Estimated by a model fitted to DFT

Crystal & Theory & Work of separation (WoS) [J m-2] \\
\hline
P6/mmm TaB2(10-11) on P4/mbm Ta3B2(111) & ML-predicted r2SCAN+rVV10 & 4.49 \\